the Ca2 La2 O7 (110) surface (space group Imma) (from the bulk band edges) was studied in ML-r²SCAN, where its electron affinity χ equals 2.10 eV.